## BaMg(SO4)2 in R-3, O vacancy
ML-r2SCAN with HSE06 band edges results
remark: further charges may be stable
transition level ε(0/-) measured from the VBM: 6.27 eV

## YSb3S9 in Cmcm, C_S defect
ML-r2SCAN with HSE06 band edges results
remark: further charges may be stable
transition level ε(0/-) measured from the VBM: 0.94 eV